# Surrogate-model predictions for possibly hypothetical materials

When F in Pt at 800 K is calculated with ML-r²SCAN, the Gibbs free energy of grain boundary segregation is -0.59 eV.
We ran ML-r²SCAN on C dissolved in Co (hcp) at 600 K and found that its Gibbs free energy of grain boundary segregation is -0.56 eV.
When As solute in Al at 500 K is calculated with ML-r²SCAN, the Gibbs free energy of grain boundary segregation is -0.49 eV.
When Hg in Pt at 600 K is calculated with ML-r²SCAN, the Gibbs free energy of grain boundary segregation is -0.34 eV.
We ran ML-r²SCAN on Zr in Rh at 750 K and found that its Gibbs free energy of grain boundary segregation is -0.54 eV.
We ran ML-r²SCAN on Bi solute in Ag at 450 K and found that its Gibbs free energy of grain boundary segregation is -0.36 eV.
When Al in Rh at 600 K is calculated with ML-r²SCAN, the Gibbs free energy of grain boundary segregation is -0.18 eV.
We ran ML-r²SCAN on Ba solute in Al at 400 K and found that its Gibbs free energy of grain boundary segregation is -2.27 eV.
When Al solute in Pt at 500 K is calculated with ML-r²SCAN, the Gibbs free energy of grain boundary segregation is -0.03 eV.
When Y solute in Ag at 750 K is calculated with ML-r²SCAN, the Gibbs free energy of grain boundary segregation is -0.38 eV.
When In in Co at 850 K is calculated with ML-r²SCAN, the Gibbs free energy of grain boundary segregation is -0.67 eV.
We ran ML-r²SCAN on N dissolved in Co (hcp) at 450 K and found that its Gibbs free energy of grain boundary segregation is -0.56 eV.